* RbNb(BO3)2 [R-3]: ML-r²SCAN bulk modulus K 58 GPa
* Ba2AlO4 [I4/mmm]: ML-r²SCAN bulk modulus K 102 GPa
* Li2HfZnN4 [Pmn2_1]: ML-r²SCAN bulk modulus K 105 GPa
* YNi4Zn [F-43m]: ML-r²SCAN bulk modulus K 152 GPa
* Li6Mg3MoSi2O12 [P1]: ML-r2SCAN+U bulk modulus K 90 GPa
* SrSe3 [Pmmn]: ML-r2SCAN+rVV10 bulk modulus K 39.1 GPa
* Dy6Y4C5O5 [P4mm]: ML-r²SCAN bulk modulus K 137 GPa
* NaHg5 [Immm]: ML-r²SCAN bulk modulus K 23.3 GPa